# Properties predicted by machine learning for real and hypothetical materials (not calculations)

According to ML-r2SCAN+rVV10, the (101) surface of orthorhombic TlBi₃O₄F₄ (Pnma, orthorhombic) has a specific surface energy of 0.6 J m-2.
At the ML-HSE06+SOC level, Ge₀.₂₈₁₂₅Si₀.₇₁₈₇₅/Ge₀.₇₁₈₇₅Si₀.₂₈₁₂₅, coherently strained to (001)-oriented Ge (remark: this method failed a lab check) shows a conduction band discontinuity ΔEc (positive if higher in Si₀.₂₈₁₂₅Ge₀.₇₁₈₇₅) of 0.4 eV.
At the ML-HSE06+SOC level, In₀.₁₂₅Ga₀.₈₇₅As₀.₂₅Sb₀.₇₅/In₀.₃₁₂₅Ga₀.₆₈₇₅As₀.₃₁₂₅Sb₀.₆₈₇₅, coherently strained to (001)-oriented InP (remark: this method failed a lab check) shows a valence band discontinuity ΔEv (positive if higher in In₀.₁₂₅Ga₀.₈₇₅As₀.₂₅Sb₀.₇₅) of 0.0 eV.
At the ML model of the study of a defect (r2SCAN, against HSE06's band edges) level, gallium-site manganese in tetragonal Zn₂GaPN₄ (I4̄, tetragonal) (remark: further charges may be stable) shows a defect formation energy at mid-gap under the most favorable growth conditions of 1.0 eV.
According to ML-DFT-r2SCAN, the (112̄0) surface of rhombohedral Ti₂Mo₅ (R3̄m, rhombohedral) has a specific surface energy of 2.7 J m-2.
According to ML-r2SCAN+rVV10, the graphite/monolayer SnS₂ junction has an unrelaxed W_sep of 0.3 J m-2.
According to ML-r2SCAN+rVV10, a film of hexagonal TiB₂(101̄1) on tetragonal CdSnAs₂(100), lattice match 2 (remark: this method failed a lab check) has a W_sep of 1.7 J m-2.
According to ML-r2SCAN+rVV10, CuZn(110) bonded to NiGe(210) (remark: this method failed a lab check) has a W_sep of 2.4 J m-2.
At the ML-DFT-r2SCAN level, monoclinic Ba₂SiTe₄ (P2₁, monoclinic) shows an effective hole mass of 0.7 mₑ.
According to ML-r2SCAN+rVV10, cubic Ba₃Cu₃As₄ (I4̄3d, cubic) has a formation energy of -0.7 eV atom⁻¹.
At the ML-r2SCAN+rVV10 level, monoclinic Sr₃Ca₅SI₂N₄ (P2, monoclinic) shows a formation energy of -1.4 eV atom⁻¹.
At the ML-r2SCAN+rVV10 level, a film of cubic SrCl₂(110) on rhombohedral CuGaO₂(011̄2) (remark: this method failed a lab check) shows a W_sep of 0.5 J m-2.
At the ML-DFT-HSE06 level, antimony on the oxygen site in orthorhombic Si₂Sb₂O (Cmc2₁, orthorhombic) (remark: further charges may be stable) shows a (+1/0) donor level above the valence band of 0.3 eV.
According to ML-r2SCAN+rVV10 with HSE06 band edges, Nb(110) bonded to Li₂CO₃(001) has an n-type Schottky barrier of 2.7 eV.
At the ML-MS2 level, triclinic Tl₂AgHoSc₂Ti₂O₁₂ (P1, triclinic) shows a formation energy of -2.6 eV atom⁻¹.
According to ML-r2SCAN+rVV10 with HSE06 band edges, C2/c Li3TaO4(001) on Fd-3m Ge(100) has a valence band discontinuity ΔEv (positive if higher in Li₃TaO₄) of -4.3 eV.